Learned estimates of DFT results for real and hypothetical materials (not first-principles results).

[ML-DFT (r2SCAN)] stack with a mixed oxide of neodymium (75%) and scandium (25%) between amorphous SiO2 and amorphous HfO2 (remark: a learned potential made the glass; this method failed a lab check; the HfO2 is largely crystalline): shift in threshold voltage = -0.492 V
[ML-DFT (r2SCAN)] monoclinic Rh9Te4 (space group #14): plasma frequency ω_p = 2.10 eV
[ML-DFT (r2SCAN)] Sr2Ti9MnRu12 (space group P4mm): plasma frequency ω_p = 3.40 eV
[ML-HSE06 + SOC] GaAs/In0.5Al0.5As0.4375P0.5625 heterojunction (substrate: InP(001)) (remark: this method failed a lab check): CBO (In0.5Al0.5As0.4375P0.5625 − GaAs) = 0.51 eV